Output of a DFT surrogate for possibly hypothetical materials (not calculations).

Crystal & System & Theory & Remark & Result \\
\hline
Nb & tin dissolved at low concentration & ML-r2SCAN & - & solution energy relative to the elemental solute -0.80 eV \\
Ge/In$_{0.3125}$Ga$_{0.6875}$As$_{0.6875}$Sb$_{0.3125}$ grown on Zn$_{0.875}$Cd$_{0.125}$Se(001) & - & ML-HSE06 + spin-orbit coupling & this method failed a lab check & valence-band offset (Ge minus In$_{0.3125}$Ga$_{0.6875}$As$_{0.6875}$Sb$_{0.3125}$) 0.06 eV \\